Neural-network predictions for materials that may not exist (not simulated directly)

ML-r²SCAN and r²SCAN+rVV10 run on TmOCl [No. 36] finished: ionic permittivity = 7.3
ML-r²SCAN+rVV10 run on C5Na3CuN5O2 [C2/c] finished: predicted gap slope with log volume = 0.35 eV